Estimates, from a fitted model

# ML-estimated bulk modulus [GPa]; ML-estimated formation enthalpy [eV/atom]
Cu3 Mg1 O9 Ta2 120, -2.19
Mn2 S11 Se1 Sr8 55, -2.01
RhBrS 32, -0.59
S4 V1 Yb1 55, -1.35
Cs1 Fe1 O8 S2 33, -1.78
K₁.₄₅Na₀.₅₅MgC₂O₆ 56, -2.15
La1 Nd4 P12 72, -1.10
Pr₀.₂₅Y₀.₇₅H₁.₉ 77, -0.74
Nb1 S4 Y1 73, -1.56
SrNi(CO3)2 (R-3c) 90, -2.00
C2 Cr2 Mg2 O10 Sr1 120, -2.45
Ir1 Ni1 O3 210, -1.03
GdFeTeO6 150, -2.16
In₀.₅₃₉Nb₂.₉₇Ta₀.₀₃Te₄ 74, -0.53
V₀.₉Cr₀.₁ 170, -0.03
Dy1 O3 Pd1 180, -2.30
Au0.14S0.86Te2 24, 0.01
O7 Sn1 V2 50, -2.19
IrRu4Pb12 79, 0.06
CaZr4Cu3O12 (Im-3) 190, -2.85
Ba1 Ge2 Ni1 O8 Sn1 90, -2.11
Cr1 Ge3 110, -0.03
Fe0.23Pt0.77 250, -0.20
Rb2YbPtBr9 12, -1.41
Fe₃P₀.₃₃Te₀.₆₇ 100, -0.11
NiN6 23, 0.61
O1 Sc6 76, -1.01
Li0.3K1.7Ca4Si8O21 76, -3.23
Co1 H2 N1 O5 32, -0.76
K4 O7 P2 35, -2.57
Br6 Cu4 O1 19, -0.49
tetragonal Cr2 Pd1 S4 (I4̄) 77, -0.77